Surrogate-model predictions

ML-r2SCAN+rVV10 run on hexagonal PdTe (10-10)/orthorhombic PdSi (101) interface finished: work of separation = 1.19 J/m²
ML-r2SCAN+rVV10 run on Pm-3m Ni3Si(110) on I4/mmm Bi2O2Se(103) (remark: this method failed a lab check: work of separation) finished: work of separation = 2.05 J/m²
ML-r2SCAN+rVV10 run on orthorhombic Sb2S3 (100)/cubic Mg2Ge (110) interface finished: work of separation = 0.79 J/m²
ML-r2SCAN+rVV10 run on tetragonal TiAl3 (101)/hexagonal Dy (10-11) interface finished: work of separation = 2.79 J/m²
ML-r2SCAN+rVV10 run on perovskite Ti3AlC (110)/cubic LaZn (110) interface finished: work of separation = 2.78 J/m²
ML-r2SCAN+rVV10 run on fergusonite GdNbO4 (010)/rhombohedral Fe2O3 (01-12) interface finished: work of separation = 1.91 J/m²
ML-r2SCAN+rVV10 run on fcc Pt (100)/hexagonal Ba4Ta2O9 (10-10) interface (remark: this method failed a lab check: work of separation) finished: work of separation = 0.8 J/m²
ML-r2SCAN+rVV10 run on tetragonal Mo3B2 (100)/rhombohedral HgIn (01-12) interface finished: work of separation = 2.48 J/m²
ML-r2SCAN+rVV10 run on I-4 BAsO4(100) on I4/mmm Rb2CaH4(001) finished: work of separation = 0.34 J/m²
ML-r2SCAN+rVV10 run on monoclinic SrBi2O4 (100)/orthorhombic Te2SO7 (010) interface finished: work of separation = 0.14 J/m²
ML-r2SCAN+rVV10 run on fcc Ag (100)/tetragonal Ga2AsP (001) [zincblende (100)] interface (remark: this method failed a lab check: work of separation) finished: work of separation = 1.28 J/m²
ML-r2SCAN+rVV10 run on fcc Pb (110)/orthorhombic CaTi2O4 (010) interface finished: work of separation = 1.24 J/m²
ML-r2SCAN+rVV10 run on tetragonal Mo5Si3 (100)/orthorhombic SrGd2O4 (001) interface (remark: this method failed a lab check: work of separation) finished: work of separation = 1.46 J/m²
ML-r2SCAN+rVV10 run on cubic GaAs (110)/cubic MgAl2O4 (100) interface finished: work of separation = 1.87 J/m²
ML-r2SCAN+rVV10 run on P6/mmm YCu5(11-21) on Cmce P(010) (remark: this method failed a lab check: work of separation) finished: work of separation = 1.63 J/m²
ML-r2SCAN+rVV10 run on P213 PtAl(111) on P213 RhSi(111) finished: work of separation = 4.34 J/m²
ML-r2SCAN+rVV10 run on Pnma SrNbO3(010) on Fm-3m NaCl(110) (remark: this method failed a lab check: work of separation) finished: work of separation = 0.81 J/m²
ML-r2SCAN+rVV10 run on cubic TaN (100)/cubic ThN (111) interface finished: work of separation = 2.71 J/m²
ML-r2SCAN+rVV10 run on monoclinic Te2O5 (001)/antiperovskite K3AuO (110) interface finished: work of separation = 0.93 J/m²
ML-r2SCAN+rVV10 run on cubic MgAg (110)/cubic Fe3O4 (110) interface finished: work of separation = 1.62 J/m²
ML-r2SCAN+rVV10 run on hcp Lu (10-10)/rock-salt KH (100) interface (remark: this method failed a lab check: work of separation) finished: work of separation = 0.79 J/m²
ML-r2SCAN+rVV10 run on cubic MgPd (100)/monoclinic LaVO4 (010) interface (remark: this method failed a lab check: work of separation) finished: work of separation = 1.1 J/m²
ML-r2SCAN+rVV10 run on TiSi2 (001) [Cmcm]/tetragonal TiAl3 (001) interface finished: work of separation = 3.14 J/m²
ML-r2SCAN+rVV10 run on I4/m Ta4N5(001) on Pmn21 AgCd2GaS4(100) (remark: this method failed a lab check: work of separation) finished: work of separation = 1.32 J/m²